compound; space group; method; estimated bandgap energy [eV]
Rb2Cu(H2Pa2O7)2·2H2O; P-1, triclinic; ML-hybrid DFT (HSE06); 4.12
SrZnMnF6; P42nm; ML-hybrid DFT (HSE06); 4.77